Crystal; Theory; Remark; Work of separation W_sep [J m⁻²]
bcc Cr(111) on hexagonal Mg(10-10); ML-r2SCAN+rVV10; this method failed a lab check; 2.52